Estimated by a model fitted to DFT

[ML-r2SCAN+rVV10] NbO(100) [Pm-3m] with a Co2Al9(001) [P21/c] overlayer: work of separation per unit area = 3.55 J/m²
[ML-r2SCAN+rVV10] BaI2(001) [Pnma] with a ScB12(111) [Fm-3m] overlayer (remark: this method failed a lab check: work of separation): work of separation per unit area = 0.57 J/m²
[ML-r2SCAN+rVV10] rock salt-type LiF(001) with a CoAl(110) overlayer (remark: this method failed a lab check: a work of adhesion's change between two substrates): interface separation energy = 0.34 J/m²
[ML-r2SCAN+rVV10] BeSe(110) [F-43m] with an Au(100) [Fm-3m] overlayer (remark: this method failed a lab check: work of separation): work of separation per unit area = 0.78 J/m²